Within ML-r²SCANh, BaNb2O4 (Cmm2, orthorhombic) is found to have a static dielectric constant of 13.7. AuSn(10-10) on top of rhombohedral MoS2(0001) was studied in ML-r²SCAN+rVV10 with HSE06 band edges (remark: this method failed a lab check), where its electron barrier equals 0.43 eV. Within ML-r²SCAN, amorphous SiO2/HfO2 with an oxide layer of Gd (remark: a learned potential made the glass; this method failed a lab check; the HfO2 is largely crystalline) is found to have a threshold shift of -0.446 V. Within ML-r²SCAN+rVV10 with HSE06 band edges, B on Si's site in SiS2 (Ibam) (remark: further charges may be stable) is found to have a transition level above valence band (0/-1) of 1.19 eV. ZnAgSb (F-43m, cubic) was studied in ML-r²SCAN, where its resistivity at 300 K equals 28.9 μΩ cm. amorphous Ta73Al20Ba7 oxide was studied in ML-r²SCAN (remark: a learned potential made the glass), where its static dielectric constant equals 15.3. Within ML-r²SCAN+rVV10, SbVO5 (Pnma) is found to have a formation energy of -2.00 eV/atom. The (031) surface of Ba6Al2Sn2B3C15 (C222) was studied in ML-RPBE, where its adsorption energy of H by RPBE equals -0.68 eV. the Ti impurity in Mo at T = 650 K was studied in ML-r²SCAN, where its free energy of segregation to grain boundaries equals -0.10 eV. The (110) surface of CuIr2Ga (Fm-3m) was studied in ML-RPBE, where its adsorption energy of HCOO by RPBE equals -0.86 eV. Interstitial Ga in As4S4 (arsenic monosulfide) (P21/c, monoclinic) was studied in an ML model of the study of a defect (r²SCAN+rVV10, against HSE06's band edges) (remark: further charges may be stable), where its defect's formation energy in mid-gap, under the growth that favours it equals 2.63 eV. Within ML-r²SCAN, amorphous Ga72Ge28 oxide (remark: a learned potential made the glass) is found to have a static dielectric constant of 10.4. RbZnCl3 (R-3, rhombohedral) was studied in ML-HSE, where its predicted band gap equals 5.64 eV. Sr3V8Ga4N13O3 (P-6m2, hexagonal) was studied in ML-r²SCAN, where its formation energy equals -1.35 eV/atom. Y3Sc4Rh6B8 (P6/mmm) was studied in ML-r²SCAN, where its formation energy equals -0.80 eV/atom. SrTiO3/Ca0.5Pb0.5SnO3 on SrSn0.75Ti0.25O3(001) was studied in an ML model of a dielectric-dependent hybrid+SOC (remark: this method failed a lab check), where its electron barrier from the first layer into the second equals 0.44 eV.